A fitted model's guesses for known or invented materials (not simulated directly)

Calculations on 1L-SnS2 contacted by Pt (110) with ML-r2SCAN+rVV10 yield an unrelaxed interfacial cleavage energy of 2.15 J/m².
With ML-r2SCAN+rVV10, we obtain for 1L-ZrSe2 contacted by Rh (111) an unrelaxed interfacial cleavage energy of 1.57 J/m².
With ML-r2SCAN+rVV10, we obtain for 1L-Bi2Se3 contacted by Sn (100) an unrelaxed interfacial cleavage energy of 0.40 J/m².
With ML-r2SCAN+rVV10, we obtain for 1L-HfS2 contacted by Bi (01-12) an unrelaxed interfacial cleavage energy of 0.34 J/m².
Calculations on 1L-PdSe2 contacted by Ni (100) with ML-r2SCAN+rVV10 yield an unrelaxed interfacial cleavage energy of 3.41 J/m².
With ML-r2SCAN+rVV10, we obtain for 1L-ZrSe3 contacted by Ru (10-11) an unrelaxed interfacial cleavage energy of 2.81 J/m².
With ML-r2SCAN+rVV10, we obtain for 1L-PtSe2 contacted by Sn (101) an unrelaxed interfacial cleavage energy of 0.48 J/m².
Calculations on 1L-WSSe (S side down) contacted by Cu3Au (111) with ML-r2SCAN+rVV10 yield an unrelaxed interfacial cleavage energy of 0.72 J/m².
With ML-r2SCAN+rVV10, we obtain for 1L-h-BN contacted by Pt (110) an unrelaxed interfacial cleavage energy of 0.71 J/m².
With ML-r2SCAN+rVV10, we obtain for 1L-Bi2Se3 contacted by Ti3C2Cl2 an unrelaxed interfacial cleavage energy of 0.23 J/m².
With ML-r2SCAN+rVV10, we obtain for 1L-PbI2 contacted by Pd (100) an unrelaxed interfacial cleavage energy of 1.61 J/m².